Surrogate-model predictions

Q: What does estimated r2SCAN give for Fe(i) with charge +3 in SiC (4H)?
A: The migration barrier is 2.82 eV.

Task: estimate the ML-predicted HSE06 result for the Mn_Ga-W_Ga pair in wurtzite GaN (remark: shallow levels aren't counted).
Answer: location of ε(0/-1) above the valence band edge 3.17 eV

Task: estimate the ML-HSE06 result for a F interstitial beside a Cu_Si substitution in low quartz (SiO2) (remark: shallow levels aren't counted).
Answer: transition level above valence band (-2/-3) 4.54 eV

Task: estimate the estimated HSE06 result for Re on Hf's site next to Y on Hf's site in baddeleyite-type HfO2.
Answer: neutral-state association energy 3.57 eV

Q: What does ML-HSE06 give for C on the O site beside Be replacing an Al atom in alpha-Al2O3 (remark: shallow levels aren't counted)?
A: The +3/+2 level, VBM-referenced is 2.6 eV.

Task: estimate the ML-predicted HSE06 result for Sc on Al's site next to Zr on Al's site in wurtzite AlN.
Answer: binding energy (positive if they attract) (Sc_Al(0) + Zr_Al(0) → Sc_Al–Zr_Al(0)) 0.35 eV

Task: estimate the surrogate HSE06 result for Ag in place of one Si atom paired with P in place of one Si atom in silicon.
Answer: fixed-charge binding energy for Ag_Si(-2) + P_Si(+1) → Ag_Si–P_Si(-1) 1.43 eV

Q: What does estimated HSE06 give for La on Be's site next to Ta on Be's site in wurtzite BeO (space group P63mc)?
A: The fixed-charge binding energy for La_Be(+1) + Ta_Be(+3) → La_Be–Ta_Be(+4) is -1.61 eV.

Task: estimate the ML-HSE06 result for a complex of the H interstitial and the Mo_B substitutional defect at nearest-neighbour separation in BN (space group F-43m) (remark: shallow levels aren't counted).
Answer: 0/-1 thermodynamic level (from VBM) 4.83 eV

Q: What does ML-HSE06 give for As at a Ga site next to substitutional Re on the Ga sublattice in zinc-blende GaAs?
A: The binding energy with pair and constituents neutral is 0.34 eV.

Q: What does estimated HSE06 give for a complex of a La_Hf substitution and a Co_i interstitial in Hf0.5Zr0.5O2 in hafnia's polar orthorhombic form, with Hf and Zr in alternate (001) planes (remark: shallow levels aren't counted)?
A: The transition level above valence band (-1/-2) is 4.99 eV.

Task: estimate the ML-HSE06 result for substitutional P on the O site adjacent to Mn substituting for Zr in monoclinic ZrO2 (remark: shallow levels aren't counted).
Answer: transition level for +1/0 relative to the VBM 2.97 eV